crystal  space group  case  functional  remark  result
Hf₂CeN₄  Cmcm  -  ML-r2SCAN+rVV10  -  predicted band gap 0.08 eV
Cu (111)–ML PdS₂ interface  -  -  ML-r2SCAN+rVV10 with HSE06 band edges  this method failed a lab check  n-type Schottky barrier height 0.58 eV
amorphous Ho0.9Si0.1O1.55 on 4H-SiC  -  -  ML-r2SCAN with hybrid band edges  a learned potential made the glass; this method failed a lab check; 4f levels left out  CBO (barrier for electrons) 0.27 eV
a-GeSbSe (atomic ratio Ge:Sb:Se = 22:28:50)  -  -  ML-r2SCAN+rVV10  a learned potential made the glass  ρ 5.06 g/cc
a-AsTeS (atomic ratio As:Te:S = 8:53:39)  -  -  ML-r2SCAN+rVV10  a learned potential made the glass  ρ 4.57 g/cc
Ag₂SO₄ (011)/AlF₃ (101̄4) heterostructure  -  -  ML-r2SCAN+rVV10 with HSE06 band edges  -  valence band lineup (film measured from the substrate) 4.28 eV
As₂SO₆ in bilayer form  -  -  ML-r2SCAN+rVV10  this method failed a lab check  work of adhesion (W_ad) 0.315 J m-2
U2Co2Na  P4/mbm  (100) surface  ML-r²SCAN  -  electron work function 3.00 eV
Al₂AgLa  Cmcm  V_La[0], La-rich  ML-r²SCAN  -  formation energy 3.76 eV
C4H4B2N20  P-1  -  ML-r2SCAN+rVV10  -  predicted band gap 2.43 eV
crystalline Mo3NbC4 on amorphous ZrO2  -  -  ML-r²SCAN  a learned potential made the glass  unrelaxed work of separation 1.45 J m-2
C4H8ClN  P21/c  -  ML-r2SCAN+rVV10  -  predicted band gap 5.55 eV
Sb2SiS6  P2221  -  ML-r2SCAN+rVV10  -  ΔE_f -0.41 eV per atom
AlSrNaTeO₆  I4̄  -  ML-r²SCAN  -  ΔE_f -2.29 eV per atom
YSiS  P4/nmm  -  ML-r2SCAN+rVV10  -  predicted band gap 0.00 eV
a-Si–Y–Al–O (25.5 at.% Si, 7 at.% Y, 2.4 at.% Al and 65.1 at.% O)  -  -  ML-r²SCAN  a learned potential made the glass  energy of formation per atom -3.10 eV per atom
SrCN₂  P2₁/c  -  ML-HSE06  -  predicted band gap 4.68 eV
AlSrSi₅O₂N₇  P4/mmm  -  ML-r2SCAN+rVV10  -  ΔE_f -1.82 eV per atom
Si5Tc2  P63/mmc  -  ML-r²SCAN  -  bulk modulus B 190 GPa
Pt₄TbSi (110)  Cmmm  -  ML-RPBE  -  RPBE adsorption energy of S -1.70 eV
MoO₃ (100)/NaLuS₂ (101̄4) heterostructure  -  -  ML-r2SCAN+rVV10 with HSE06 band edges  -  valence band lineup (film measured from the substrate) -2.60 eV
NbHf₆GdO₁₆  P1  -  ML-r²SCAN  -  G-modulus 87 GPa
Mg₃U₄Si₂ (110)  Amm2  -  ML-r²SCAN  -  electron work function 3.44 eV
Tl2CaBr4  Pbam  -  ML-HSE06  -  predicted band gap 3.75 eV